Formula; Space group; Method; Remark; top zone-centre optical mode [cm-1]
Mg2Ti3O8; P4332; ML-r2SCAN+rVV10; without LO-TO splitting; 759